compound	theory	remark	mass per unit volume [g/cc]
amorphous Ca58Si29P13 oxide	ML-r2SCAN+rVV10	a learned potential made the glass	2.93
Ge₅Sb₂₄Se₇₁ glass	ML-r2SCAN+rVV10	a learned potential made the glass	4.87
(SiO₂)₀.₅₂(HfO₂)₀.₄₈ glass	ML-r2SCAN+rVV10	a learned potential made the glass	5.39
amorphous Fe65Bi13B22	ML-DFT (r2SCAN)	a learned potential made the glass	8.14